# A fitted model's guesses for real and hypothetical materials

The point defect Ru$_{\mathrm{W}}$ in orthorhombic bismuth tungsten oxide in #29 (under the most favorable growth conditions for the defect) was studied in ML-r2SCAN with HSE06 band edges (remark: further charges may be stable), where its defect formation energy E^f for a mid-gap Fermi level equals 0.91 eV.
The point defect Cd$_{\mathrm{i}}$ in triclinic Cd$_3$Bi$_4$Sb$_2$Se$_6$S$_6$ in #2 (under the most favorable growth conditions for the defect) was studied in ML-r2SCAN with HSE06 band edges (remark: further charges may be stable), where its defect formation energy E^f for a mid-gap Fermi level equals 0.78 eV.
The point defect La$_{\mathrm{In}}$ in hexagonal InP (indium monophosphide) in #186 was studied in an ML model of the study of a defect (r2SCAN, against HSE06's band edges) (remark: further charges may be stable), where its defect formation energy for a midgap Fermi level, minimized over the allowed atomic chemical potentials equals 1.92 eV.
Within ML-r2SCAN+rVV10 with HSE06 band edges, the point defect N$_{\mathrm{Se}}$ in rhombohedral Sb$_2$SSe$_2$ in #160 (under the most favorable growth conditions for the defect) (remark: further charges may be stable) is found to have a defect formation energy E^f for a mid-gap Fermi level of 2.44 eV.
Within ML-r2SCAN+rVV10 with HSE06 band edges, a H interstitial in Ag2HgSnTe3S in Cm, No. 8 (under the most favorable growth conditions for the defect) (remark: further charges may be stable) is found to have a defect formation energy E^f for a mid-gap Fermi level of 1.17 eV.
Within an ML model of the study of a defect (r2SCAN+rVV10, against HSE06's band edges, with one trapped carrier's self-interaction removed), the point defect Te$_{\mathrm{Se}}$ in tetragonal ordered Mg$_{0.4}$Cd$_{0.6}$Se in #119 (remark: further charges may be stable) is found to have a defect formation energy for a midgap Fermi level, minimized over the allowed atomic chemical potentials of 0.13 eV.
Interstitial H in N2O in Pnma was studied in an ML model of the study of a defect (r2SCAN+rVV10, against HSE06's band edges) (remark: further charges may be stable), where its defect formation energy for a midgap Fermi level, minimized over the allowed atomic chemical potentials equals 2.36 eV.
The point defect Si$_{\mathrm{As}}$ in orthorhombic B$_5$As$_3$S$_3$ in #33 was studied in an ML model of the study of a defect (r2SCAN+rVV10, against HSE06's band edges, with one trapped carrier's self-interaction removed) (remark: further charges may be stable), where its defect formation energy for a midgap Fermi level, minimized over the allowed atomic chemical potentials equals 0.73 eV.